Surrogate-model predictions

[ML-r2SCAN with HSE06's shift] amorphous Si54Ca34B12 oxynitride with 42% N (remark: a learned potential made the glass; this method failed a lab check): estimated Tauc bandgap Eg = 5.12 eV
[ML-r2SCAN with HSE06's shift] a-Hf0.56Si0.26Y0.1La0.08O1.91 (remark: a learned potential made the glass; this method failed a lab check): estimated Tauc bandgap Eg = 5.79 eV
[ML-r2SCAN with HSE06's shift] a-S17Sb54Te29 (remark: a learned potential made the glass; this method failed a lab check): estimated Tauc bandgap Eg = 0.53 eV
[ML-r2SCAN with HSE06's shift] amorphous Te56Nb28Ge12Al4 oxide (remark: a learned potential made the glass; this method failed a lab check): estimated Tauc bandgap Eg = 3.72 eV
[ML-r2SCAN with HSE06's shift] a-La0.79Si0.15Ti0.06O1.605 (remark: a learned potential made the glass; this method failed a lab check): estimated Tauc bandgap Eg = 4.93 eV
[ML-r2SCAN with HSE06's shift] a-Ge11Sb7Se82 (remark: a learned potential made the glass; this method failed a lab check): estimated Tauc bandgap Eg = 1.52 eV
[ML-r2SCAN with HSE06's shift] a-Si0.62La0.24P0.14O1.95 (remark: a learned potential made the glass; this method failed a lab check): estimated Tauc bandgap Eg = 6.69 eV
[ML-r2SCAN with HSE06's shift] a-Y0.49Bi0.26Ti0.25O1.625 (remark: a learned potential made the glass; this method failed a lab check): estimated Tauc bandgap Eg = 3.82 eV
[ML-r2SCAN with HSE06's shift] a-SiBOxNy (Si:B = 90:10, O:N = 67:33) (remark: a learned potential made the glass; this method failed a lab check): estimated Tauc bandgap Eg = 5.39 eV
[ML-r2SCAN with HSE06's shift] a-Hf0.37La0.34Ti0.29O1.83 (remark: a learned potential made the glass; this method failed a lab check): estimated Tauc bandgap Eg = 4.54 eV
[ML-r2SCAN with HSE06's shift] As8Ga34La58 amorphous alloy (remark: a learned potential made the glass; this method failed a lab check): estimated Tauc bandgap Eg = 2.09 eV
[ML-r2SCAN with HSE06's shift] a-SiZrOxNy (Si:Zr = 97:3, O:N = 55:45) (remark: a learned potential made the glass; this method failed a lab check): estimated Tauc bandgap Eg = 4.28 eV
[ML-r2SCAN with HSE06's shift] a-Si0.6Ti0.33Na0.07O1.895 (remark: a learned potential made the glass; this method failed a lab check): estimated Tauc bandgap Eg = 4.69 eV
[ML-r2SCAN with HSE06's shift] amorphous Ta44Si42W14 oxide (remark: a learned potential made the glass; this method failed a lab check): estimated Tauc bandgap Eg = 4.54 eV
[ML-r2SCAN with HSE06's shift] a-Ge35In26Se39 (remark: a learned potential made the glass; this method failed a lab check): estimated Tauc bandgap Eg = 0.44 eV
[ML-r2SCAN with HSE06's shift] a-AlYSrOxNy (Al:Y:Sr = 87:9:4, O:N = 94:6) (remark: a learned potential made the glass; this method failed a lab check): estimated Tauc bandgap Eg = 5.31 eV
[ML-r2SCAN with HSE06's shift] a-Al0.51B0.41Ti0.08O1.54 (remark: a learned potential made the glass; this method failed a lab check): estimated Tauc bandgap Eg = 4.32 eV
[ML-r2SCAN with HSE06's shift] a-LaOxNy (O:N = 95:5) (remark: a learned potential made the glass; this method failed a lab check): estimated Tauc bandgap Eg = 3.58 eV
[ML-r2SCAN with HSE06's shift] amorphous Al91Zr9 oxide (remark: a learned potential made the glass; this method failed a lab check): estimated Tauc bandgap Eg = 5.67 eV
[ML-r2SCAN with HSE06's shift] a-GeHfOxNy (Ge:Hf = 52:48, O:N = 59:41) (remark: a learned potential made the glass; this method failed a lab check): estimated Tauc bandgap Eg = 3.54 eV
[ML-r2SCAN with HSE06's shift] amorphous Fe80Mg20 oxide (remark: a learned potential made the glass; this method failed a lab check): estimated Tauc bandgap Eg = 3.82 eV
[ML-r2SCAN with HSE06's shift] a-As30Ge38Se32 (remark: a learned potential made the glass; this method failed a lab check): estimated Tauc bandgap Eg = 0.75 eV
[ML-r2SCAN with HSE06's shift] amorphous Mg92Zr8 oxynitride with 62% N (remark: a learned potential made the glass; this method failed a lab check): estimated Tauc bandgap Eg = 2.66 eV
[ML-r2SCAN with HSE06's shift] a-Nb40S44Sb16 (remark: a learned potential made the glass; this method failed a lab check): estimated Tauc bandgap Eg = 1.94 eV